{"compound": "GaAlCl4", "space_group": "Pnna", "method": "ML-r2SCAN and r2SCAN+rVV10", "static dielectric constant ε0": 16.7}
{"compound": "BaCd₄Ga₂Au₂Se₄S₇", "space_group": "Pbcn", "method": "ML-r2SCAN and r2SCAN+rVV10", "static dielectric constant ε0": 11.8}
{"compound": "Zr7Ta2Ti5O29", "space_group": "Cm", "method": "ML-DFT-HSE06", "static dielectric constant ε0": 40.6}
{"compound": "SrCuO2", "space_group": "P3m1", "method": "ML-B3LYP", "static dielectric constant ε0": 11.0}
{"compound": "MgBi₂Se₂S₂", "space_group": "P6₃mc", "method": "ML-r2SCAN+rVV10", "static dielectric constant ε0": 45.3}
{"compound": "CsLuO₂", "space_group": "R-3m", "method": "ML-DFT-HSE06", "static dielectric constant ε0": 17.6}
{"compound": "YScPd₂Bi₂", "space_group": "P-1", "method": "ML-DFT-r2SCAN", "static dielectric constant ε0": 26.4}
{"compound": "SrTaO2N", "space_group": "Cc", "method": "ML-r2SCANh", "static dielectric constant ε0": 62.2}
{"compound": "TiP₂S₆", "space_group": "P4₂/m", "method": "ML-DFT-r2SCAN", "static dielectric constant ε0": 12.5}
{"compound": "Na3BO3", "space_group": "P21", "method": "ML-DFT-r2SCAN", "static dielectric constant ε0": 6.15}
{"compound": "SrMn3GaSb2O12", "space_group": "I4/m", "method": "ML-DFT-r2SCAN", "static dielectric constant ε0": 15.4}
{"compound": "Ag2CdSiTe2S2", "space_group": "C2", "method": "ML-r2SCAN and r2SCAN+rVV10", "static dielectric constant ε0": 10.7}
{"compound": "Rb₂Cd₂O₃", "space_group": "C2/m", "method": "ML-DFT-r2SCAN", "static dielectric constant ε0": 11.0}
{"compound": "Be10Si4Sn3P16", "space_group": "Cm", "method": "ML-DFT-r2SCAN", "static dielectric constant ε0": 10.6}
{"compound": "CoGaAlO₄", "space_group": "P4₁22", "method": "ML-r2SCAN+U and HSE06", "static dielectric constant ε0": 9.1}
{"compound": "La4Si3O12", "space_group": "I-43d", "method": "ML-DFT-r2SCAN", "static dielectric constant ε0": 13.5}
{"compound": "Lu₂MgTiO₆", "space_group": "P2₁/c", "method": "ML-DFT-HSE06", "static dielectric constant ε0": 24.6}
{"compound": "RaSrTaInO₆", "space_group": "P1", "method": "ML-DFT-r2SCAN", "static dielectric constant ε0": 26.5}
{"compound": "BaCl2", "space_group": "Pnma", "method": "ML-r2SCAN+rVV10 and HSE06", "static dielectric constant ε0": 8.7}
{"compound": "Ba₂MnSiO₆", "space_group": "C2/c", "method": "ML-DFT-r2SCAN", "static dielectric constant ε0": 16.9}
{"compound": "ordered CdTe₀.₂₅Se₀.₇₅", "space_group": "R3m", "method": "ML-r2SCAN and r2SCAN+rVV10", "static dielectric constant ε0": 10.2}
{"compound": "Nd₄MnOS₆", "space_group": "P6₃mc", "method": "ML-r2SCAN and PBEsol+U", "static dielectric constant ε0": 23.3}
{"compound": "Sr₂PtHfO₆", "space_group": "Fm-3m", "method": "ML-r2SCAN and HSE06", "static dielectric constant ε0": 18.8}
{"compound": "CdIn₂Te₄", "space_group": "I-4", "method": "ML-r2SCAN and r2SCAN+rVV10", "static dielectric constant ε0": 11.4}
{"compound": "Ga₂Se₂O", "space_group": "Cc", "method": "ML-r2SCAN+rVV10", "static dielectric constant ε0": 9.8}
{"compound": "LiNbO₃", "space_group": "R-3", "method": "ML-r2SCANh", "static dielectric constant ε0": 21.7}
{"compound": "Rb₂AgYF₆", "space_group": "R3", "method": "ML-DFT-HSE06", "static dielectric constant ε0": 8.6}
{"compound": "Hf₃ZrSc₄Pb₂O₁₆", "space_group": "R-3", "method": "ML-DFT-r2SCAN", "static dielectric constant ε0": 37.7}
{"compound": "Cs₂CaBr₄", "space_group": "I4/mmm", "method": "ML-r2SCAN and r2SCAN+rVV10", "static dielectric constant ε0": 7.1}
{"compound": "Ba₅Ca₂Ti₄Cr₅O₂₂", "space_group": "Cm", "method": "ML-r2SCAN+U, with HSE06's ε∞", "static dielectric constant ε0": 31.7}
{"compound": "Ba₄Zn₅As₇P₃", "space_group": "P-1", "method": "ML-r2SCANh", "static dielectric constant ε0": 17.7}
{"compound": "Zn₈Si₈Sb₃As₁₂P", "space_group": "C2", "method": "ML-DFT-r2SCAN", "static dielectric constant ε0": 13.2}